According to ML-r²SCAN+rVV10 with HSE06 band edges, Ir(111) on Sc2Si2O7(111) (thortveitite structure) has a φ<sub>Bn</sub> of 2.7 eV.
At the ML-r²SCAN+rVV10 with HSE06 band edges level, Pt<sub>3</sub>Sn(111) on top of X1 oxyorthosilicate-type La<sub>2</sub>SiO<sub>5</sub>(−101) shows a φ<sub>Bn</sub> of 3.5 eV.
According to ML-r²SCAN+rVV10 with HSE06 band edges, Co(0001) on top of rutile-type ZnF<sub>2</sub>(100) has a φ<sub>Bn</sub> of 1.9 eV.
According to ML-r²SCAN+rVV10 with HSE06 band edges, CuPd(110) on top of sinoite-type Si<sub>2</sub>N<sub>2</sub>O(010) has a φ<sub>Bn</sub> of 4.5 eV.
According to ML-r²SCAN+rVV10 with HSE06 band edges, Os(0001) on top of antifluorite-type Li<sub>2</sub>O(110) has a φ<sub>Bn</sub> of 3.7 eV.
According to ML-r²SCAN+rVV10 with HSE06 band edges, Cd(0001) on top of rock salt-type KBr(110) has a φ<sub>Bn</sub> of 2.3 eV.
At the ML-r²SCAN+rVV10 with HSE06 band edges level, TiAl(101) on CaWO4(001) (scheelite structure) shows a φ<sub>Bn</sub> of 1.0 eV.
At the ML-r²SCAN+rVV10 with HSE06 band edges level, W(110) on Sr-ended SrSnO3(010) (orthorhombic perovskite structure) shows a φ<sub>Bn</sub> of -0.2 eV.
At the ML-r²SCAN+rVV10 with HSE06 band edges level, Cu(111) on top of SiO<sub>2</sub>(111) (α-cristobalite type) shows a φ<sub>Bn</sub> of 4.8 eV.
According to ML-r²SCAN+rVV10 with HSE06 band edges, Na(110) on top of scheelite-type SrMoO<sub>4</sub>(112) has a φ<sub>Bn</sub> of 0.4 eV.
According to ML-r²SCAN+rVV10 with HSE06 band edges, Ni(111) on top of lithiophosphate-type Li<sub>3</sub>PO<sub>4</sub>(110) has a φ<sub>Bn</sub> of 4.7 eV.
According to ML-r²SCAN+rVV10 with HSE06 band edges, Ir(001) on TiO2-ended SrTiO3(001) (cubic perovskite structure) has a φ<sub>Bn</sub> of 0.7 eV.